| Crystal | Space group | Functional | Imaginary part of the interband dielectric function at 1.5 eV |
|---|---|---|---|
| Sc$_2$Al$_6$Si$_4$Ni$_4$Rh | P1, #1 | ML-r2SCAN | 23.3 |
| MgAg4Ga2 | R-3m | ML-r2SCAN | 17.1 |